Predictions of a model fitted to DFT for possibly hypothetical materials

formula, symmetry, case, method, remark, result
lanthanum aluminate (11−20)–cadmium (0001) interface, -, -, ML-r2SCAN+rVV10 with HSE06 band edges, -, ΦBn 1.2 eV
AsCuSe, P-3m1, -, ML-hybrid DFT (HSE06), -, predicted Eg 0.0 eV
F2OPt, Pca21, Ge_F, ML-hybrid DFT (HSE06), further charges may be stable, (0/+1) level relative to the valence band maximum 1.0 eV
Au2CdS4Sn, P-42c, -, ML-r2SCAN+rVV10, -, elastic shear modulus 9 GPa